Estimates from a network trained on simulations for known or invented materials:

| Compound | Functional | Remark | Mean coordination of the cations |
|---|---|---|---|
| a-Sn0.55Lu0.24Si0.12In0.09O1.835 | ML-r²SCAN+rVV10 | a learned potential made the glass | 5.70 |
| a-Si0.77Ca0.17Zn0.06OxNy (N/(N+O) = 0.59) | ML-r²SCAN+rVV10 | a learned potential made the glass | 4.38 |
| amorphous Te40Ta21Nb21Bi18 oxide | ML-r²SCAN+rVV10 | a learned potential made the glass | 5.03 |
| a-Si0.67Ta0.25Ca0.08OxNy (N/(N+O) = 0.36) | ML-r²SCAN+rVV10 | a learned potential made the glass | 4.48 |
| amorphous Y51Hf43Zr6 oxide | ML-r²SCAN+rVV10 | a learned potential made the glass | 6.39 |
| a-Mg0.47Ta0.29Hf0.24O1.675 | ML-r²SCAN+rVV10 | a learned potential made the glass | 5.58 |
| amorphous In56Ga33Ge11 oxide | ML-r²SCAN+rVV10 | a learned potential made the glass | 5.19 |
| a-Si0.71Zr0.26B0.03O1.985 | ML-r²SCAN+rVV10 | a learned potential made the glass | 4.34 |
| amorphous Ta85Cu8Nb7 oxide | ML-r²SCAN+rVV10 | a learned potential made the glass | 5.58 |
| a-Nb0.34Y0.32Ge0.24La0.1O1.96 | ML-r²SCAN+rVV10 | a learned potential made the glass | 5.92 |
| amorphous Si50Al39B11 oxide | ML-r²SCAN+rVV10 | a learned potential made the glass | 3.99 |
| a-Al0.78Mg0.22OxNy (N/(N+O) = 0.1) | ML-r²SCAN+rVV10 | a learned potential made the glass | 4.45 |
| a-Si0.84Zr0.16OxNy (N/(N+O) = 0.78) | ML-r²SCAN+rVV10 | a learned potential made the glass | 4.28 |
| a-Si0.78P0.15Zr0.07O2.075 | ML-r²SCAN+rVV10 | a learned potential made the glass | 4.09 |
| amorphous Si61Al22B17 oxide | ML-r²SCAN+rVV10 | a learned potential made the glass | 3.85 |
| amorphous Ta51Te42Bi7 oxide | ML-r²SCAN+rVV10 | a learned potential made the glass | 5.00 |
| amorphous Si57Al43 oxynitride with 20% N | ML-r²SCAN+rVV10 | a learned potential made the glass | 4.14 |
| amorphous Ni38Si33Nb29 oxynitride with 44% N | ML-r²SCAN+rVV10 | a learned potential made the glass | 4.64 |
| amorphous Si55Al33Hf12 oxide | ML-r²SCAN+rVV10 | a learned potential made the glass | 4.32 |
| a-Ge0.84Ga0.16O1.92 | ML-r²SCAN+rVV10 | a learned potential made the glass | 4.13 |
| a-Si0.68Y0.22La0.1OxNy (N/(N+O) = 0.37) | ML-r²SCAN+rVV10 | a learned potential made the glass | 4.83 |
| amorphous Ta92Y8 oxide | ML-r²SCAN+rVV10 | a learned potential made the glass | 5.74 |
| a-Ga0.53Bi0.47O1.5 | ML-r²SCAN+rVV10 | a learned potential made the glass | 4.70 |
| a-Te0.49Zn0.35Al0.16O1.57 | ML-r²SCAN+rVV10 | a learned potential made the glass | 4.18 |